AlSc$_{2}$N (R$\bar{3}$m) was studied in ML-r²SCAN, where its lowest plasmon excitation energy equals 13.5 eV.

Within ML-r²SCAN, MoMgP₂ (P6₃/mmc, #194) is found to have a lowest plasmon excitation energy of 19.5 eV.